Compound; Symmetry; Functional; v_F,rms [×10⁵ m/s]
Al9BaNi2; I41/amd, no. 141; ML-r²SCAN; 4.4
Ba2O6RhY; Fm-3m, no. 225; ML-r²SCAN; 2.2
Al3NiSi2Y3; P-62m, no. 189; ML-r²SCAN; 4.1
ZrTi2Nb; Pmma; ML-r²SCAN; 2.9
AlGe2SrZn; I-4m2, no. 119; ML-r²SCAN; 7.5
Ge4Ni4Y3; Immm, no. 71; ML-r²SCAN; 3.5
Ta2Cd3Ga12Bi12S5; P31m; ML-r2SCAN+rVV10; 3.8
Ag7Cr2O14RbZn8; P1, no. 1; ML-r2SCAN+rVV10; 3.1
Hf2OTe3; P-3m1, no. 164; ML-r2SCAN+rVV10; 2.6
AlLa2Mg8Sc8; R3m, no. 160; ML-r²SCAN; 2.0
AgSiTi; Cmcm, no. 63; ML-r²SCAN; 3.8
Cu3InY4; Pmm2, no. 25; ML-r²SCAN; 3.2
YMg3In2; P6/mmm; ML-r²SCAN; 6.8
Zn4GaAlSi2; P-6m2; ML-r²SCAN; 12
Cu6Ni5Pt4Ti5; R3m, no. 160; ML-r²SCAN; 2.5
Cr4Ni5Sb7Sc18; P3, no. 143; ML-r²SCAN; 1.5